{"formula": "CsAgPuCl6", "sg": "P-31c, #163", "xc": "ML-r2SCAN+U+rVV10", "energy span of the magnon dispersion [meV]": 1.13}
{"formula": "CuNi2Hg2IrO7", "sg": "P21/c", "xc": "ML-r2SCAN", "ν": 0.367}
{"formula": "Hf3ZrO8", "sg": "P-1", "case": "interstitial H, in the growth that favours it most", "xc": "ML-r2SCAN with HSE06 band edges", "remark": "further charges may be stable", "energy of formation for net charge +1 with the electron chemical potential at the VBM [eV]": -1.73}
{"formula": "Ca4Ag3Si", "sg": "R-3m, #166", "xc": "ML-r2SCAN", "minimum Drude plasma frequency over polarization directions [eV]": 3.64}